A fitted model's guesses for real and hypothetical materials (not simulated directly):

Formula & Symmetry & Theory & Remark & Result \\
\hline
InGaAs$_{2}$ (110)/TaRu interface & - & ML-r2SCAN with HSE06 band edges & this method failed a lab check & barrier height Φ$_{Bn}$ -0.10 eV \\
Hg$_{2}$Ga$_{2}$Si & Pbcn & ML-r²SCAN & - & predicted energy band gap 0.00 eV \\